Properties predicted by machine learning (not simulated directly).

Calculations on Zr9Ti3Ga4I12 (P21/m) with ML-r2SCAN+rVV10 yield a B0 of 31.3 GPa.
Calculations on Ca3Al2Zn7Ni2 (Imm2) with ML-r2SCAN yield a B0 of 68 GPa.